Task: estimate the ML-r2SCAN with HSE06 band edges result for the ZrNi–Si(111) interface, with interfacial Ga (remark: this method failed a lab check).
Answer: n-type Schottky barrier 0.43 eV

Task: estimate the ML-r²SCAN result for crystalline RuTa on amorphous HfO2 with 4.5 O/nm² between them (remark: a learned potential made the glass).
Answer: work of separation W_sep without relaxation 3.25 J/m^2

Task: estimate the ML-HSE06 with spin–orbit coupling result for Hg0.3125Cd0.6875Se/GaSb on ZnTe(001) (remark: this method failed a lab check).
Answer: valence band offset of the first layer with respect to the second layer -1.12 eV

Task: estimate the ML-r2SCAN+rVV10 on a learned potential's paths result for migration of the manganese interstitial in chalcopyrite MnGeP2 (ion charge: 2, path: the easiest).
Answer: diffusion energy barrier 0.72 eV